These calculated values have been blurred a little, so none is exact.

According to approximate DFT-r2SCAN, the E(solute at interface) − E(solute in bulk Si₀.₇₅Ge₀.₂₅) for a substitutional Ga impurity (Ge or Si site) at the Si₀.₇₅Ge₀.₂₅-on-Si(001) interface (1.69 x 10^14 cm^-2) (remark: the alloy is an ordered stand-in) equals 0.06 eV.
In the approximate r²SCAN with HSE06 band edges description of a VPd₃/InGaP₂(001) Schottky contact (remark: this method failed its lab check), the Schottky barrier Φn is 0.77 eV.
The E_seg,min obtained with approximate DFT-r2SCAN for a solid solution of zinc in ruthenium at a temperature of 750 K is about -0.51 eV.
Here the upper-bound estimate of the three-dimensional migration energy barrier for diffusion of interstitial As in gallium(III) nitride (No. 186, wurtzite, q = -1) (remark: In r2SCAN a form with the displaced host atom further from the guest, or the host further rearranged, lies up to 0.3 eV below the lowest compact form) is given by approximate DFT-r2SCAN as 2.25 eV.
Approximate PBE0 | Al on Zr's site next to Sc on Zr's site in monoclinic ZrO2 (P21/c) | complex binding energy (energy released on pairing) for Al_Zr′ + Sc_Zr′ -> (Al_Zr–Sc_Zr)′′ | -0.12 eV
The (2+/+) defect level above the top of the valence band that approximate PBE0 assigns to a vacant O site in monoclinic hafnium dioxide is 3.58 eV.
For an Yb/AlGaN₂(0001) Schottky contact (remark: this method failed its lab check), we find the approximate r²SCAN with HSE06 band edges Schottky barrier Φp to be 3.85 eV.
The (+/−) defect level above the top of the valence band for the Si-Ta pair (Si_Hf–Ta_Hf) in polar orthorhombic hafnium dioxide (No. 29), according to approximate DFT-HSE06, is about 5.2 eV.
In approximate r²SCAN+rVV10 with HSE06 band edges, the Ev(film) - Ev(substrate) associated with C2/m HgCdO2(11-1) on Pm-3m ScF3(110) is 4.13 eV.
The complex binding energy (energy released on pairing) for neutral defects obtained with approximate DFT-HSE06 for the C-C pair (C_S–C_S) in molybdenite (molybdenum(IV) sulfide) (No. 194) is about 0.91 eV.
Based on approximate DFT-HSE06, the metastable (0/−) defect level below the bottom of the conduction band for the Cd-F pair (Cd_Ga–F_N) in wurtzite gallium(III) nitride (No. 186) is estimated at 0.4 eV.
